{"formula": "Sb2Fe9", "sg": "P2_1/c", "xc": "ML-DFT-r2SCAN", "intensity reflection coefficient at 633 nm [%]": 56}